Predictions of a model fitted to DFT for known or invented materials (not first-principles results):

When Pb₃GeTe₄ (#166) (temperature: 300) is calculated with ML-r2SCAN+rVV10, the mean lattice thermal conductivity with one isotope of each element at 300 K by the Boltzmann equation in r2SCAN is 0.9 W/(m K).

We ran ML-r2SCAN+rVV10 on Te2SeO6F6 (Cmcm) and found that its mean electron mass is 1.4 electron masses.

We ran ML-r2SCAN with hybrid band edges on an a-Ga₀.₇Hf₀.₃O₁.₆₅/Si₃Ge gate stack (remark: a learned potential made the glass; this method failed a lab check) and found that its electron barrier is 0.4 eV.

When ordered Mo₀.₂W₀.₈C(011̄8) surface (#166) is calculated with ML-r²SCAN, the work function is 4.7 eV.

When O on N's site in Mg3WN4 (Pmn21) is calculated with ML-HSE06 (remark: further charges may be stable), the transition level above valence band (+1/0) is 3.8 eV.

We ran ML-r²SCAN on BaLa₂(P₂O₇)₂ (#2) and found that its static permittivity is 10.

When CaAg2NiF6 (Pmmn) is calculated with ML-r2SCAN+U, the mean electron mass is 0.5 electron masses.

We ran ML-HSE06 on Sn₂SbSe₃ (#71) and found that its predicted band gap is 0.0 eV.

When β-Al1.5In0.5O3/β-AlGaO3 on β-AlIn0.25Ga0.75O3(−201) is calculated with an ML model of a dielectric-dependent hybrid with spin–orbit coupling (remark: this method failed a lab check), the electron barrier from the first layer into the second is -0.2 eV.

When Ta₂Ru₃ (#166) is calculated with ML-r²SCAN, the energy of formation is -0.3 eV per atom.

When HfZrNbSn (#38) is calculated with ML-r2SCAN, quasi-harmonic to first order, the mean linear thermal expansion at 300 K by r2SCAN is 8 10⁻⁶/K.

When ScLiZrS₄(011) surface (#74) is calculated with ML-r²SCAN, the surface energy is 0.6 J/m².